Estimates, from a fitted model

For each compound: ML-estimated volume modulus [GPa]; ML-estimated formation enthalpy [eV atom⁻¹]; ML-estimated rigidity modulus [gigapascals]
Sr$_4$NbPIr$_2$O$_9$ = 111 -2.67 49.0
Sr4Zn5I6O24 = 44.2 -1.52 22.5
Fe$_{1.372}$Co$_{0.588}$Se$_3$ = 50 -0.38 25.7
ReTe$_{0.5}$S$_{1.5}$ = 85 -0.52 48.3
YbGe6 = 74 -0.23 40.2
Cs$_4$CuSe$_{0.18}$O$_{2.82}$ = 26.5 -1.32 9.0
TaNbCr2Se8 = 48.9 -0.82 28.4
TiCu$_2$ = 134 -0.11 54
PbS3Se = 29.8 -0.22 14.7
EuV6 = 99 0.03 40.7
ZrSe = 118 -1.45 66
YAl$_7$Fe$_5$ = 125 -0.36 80
Ti$_4$Fe = 126 -0.12 51
Sb0.98Bi0.02 = 39.9 -0.04 21.9
BaY$_6$Cu$_2$Se$_5$ = 64 -1.55 32.0
ZrTi$_2$ = 98 -0.04 36.1
Rb8Dy3V3O21 = 44.1 -2.39 20.1
Ti6AlGeC4 = 166 -0.89 134
MgYRhO$_4$ = 157 -2.65 62
Ga$_{0.6}$H$_{0.4}$ = 38.6 0.02 24.7
NiBr = 26.5 -0.46 13.5
YAl$_{11}$Fe$_2$Cu$_8$ = 128 -0.30 69
NiH2 = 144 0.01 60
Li$_{0.11}$Co$_{0.89}$O = 173 -1.38 67